Surrogate-model predictions

compound; functional; remark; work of separation [J/m²]
Pm-3m YbIn(111) on Fddd TiSi2(001); ML-r2SCAN+rVV10; -; 2.15
W(110) [Im-3m] on rhombohedral CsICl2(10-11); ML-r2SCAN+rVV10; this method failed a lab check: work of separation; 1.98
cubic Co2FeAl(110) on cubic NaCl(100); ML-r2SCAN+rVV10; this method failed a lab check: work of separation; 0.39
cubic GdSb(100) on cubic NdSe(100); ML-r2SCAN+rVV10; -; 1.61
hexagonal MnSb(10-10) on orthorhombic InS(010); ML-r2SCAN+rVV10; this method failed a lab check: work of separation; 1.12
orthorhombic Pt3Ge2(100) on orthorhombic ZrPtGe(001); ML-r2SCAN+rVV10; -; 3.35
cubic KZnF3(110) on tetragonal SnO2(110); ML-r2SCAN+rVV10; -; 1.37
Pnma Ni2Si(001) on Fm-3m Rh(100); ML-r2SCAN+rVV10; -; 4.72